Properties predicted by machine learning (not calculations):

Ga1 O3 Zr1 in R3m
functional: ML-DFT (r2SCAN)
bulk elastic modulus: 139 GPa

Si7SnSb12 in R3m, (0001) surface
functional: ML-r2SCAN+rVV10
E_surf: 0.25 J m⁻²

Li1 S1 Se1 in Pnma, (111) slab, from the bulk band edges
functional: ML-hybrid DFT (HSE06)
valence band maximum below the vacuum level: 5.55 eV

La0.5Y0.5Al0.25Sc0.75O3/LaAl0.5Sc0.5O3 interface, pseudomorphic on LSAT(001)
functional: an ML model of a dielectric-dependent hybrid + spin-orbit coupling
remark: this method failed a lab check
conduction band step from La0.5Y0.5Al0.25Sc0.75O3 to LaAl0.5Sc0.5O3: -0.15 eV

Al3RhS6 in P-1, Bi on Al's site
functional: an ML model of the study of a defect (r2SCAN+rVV10, against HSE06's band edges)
remark: further charges may be stable
defect formation energy at mid-gap under the most favorable growth conditions: 0.91 eV

Hg8Se7S in P-42m
functional: ML-hybrid DFT (HSE06)
formation energy per atom: -0.29 eV/atom

amorphous Ga41Sn40Sb19 oxide
functional: ML-r2SCAN+rVV10
remark: a learned potential made the glass
tensile modulus: 123 GPa

Fe1 Lu2 O6 Zr1 in P2_1/c, neutral vacancy on the O sublattice, oxygen chemical potential at its upper limit
functional: ML-r2SCAN+U
defect formation energy: 6.53 eV

La6ScAg5 in Cmmm, (201) surface
functional: ML-DFT (r2SCAN)
work function: 2.94 eV

amorphous GeHfO4 deposited on 4H-SiC
functional: ML-r2SCAN with hybrid band edges
remark: a learned potential made the glass; this method failed a lab check
conduction band offset (GeHfO4 relative to 4H-SiC): 0.58 eV

GaAsSb (Sb content 50%)/AlAsSb (Sb content 6.25%) interface, pseudomorphic on GaAs(001)
functional: ML-HSE06 + spin-orbit coupling
remark: this method failed a lab check
valence band step from AlAs0.9375Sb0.0625 to GaAs0.5Sb0.5: 1.08 eV

carlfriesite (CaTe3O8)
functional: ML-DD-r2SCANH with spin-orbit coupling
estimated band-gap energy: 4.49 eV